PdPtS2 (space group P42/m), interstitial H
functional: an ML model of the study of a defect (r2SCAN+rVV10, against HSE06's band edges)
remark: further charges may be stable
formation energy of the defect with the Fermi level at mid-gap, under growth conditions that favour it: 0.55 eV

bilayer Na2Sn(OH)6
functional: ML-r2SCAN+rVV10
remark: this method failed a lab check
work of separation: 0.434 J m⁻²

K2Ti2S5 (space group C2/c), (13-1) surface
functional: ML-r2SCAN
ionization potential: 5.45 eV

Cu6GaSi(11-21) surface (space group #187)
functional: ML-r2SCAN+rVV10
γ_surf: 1.59 J m⁻²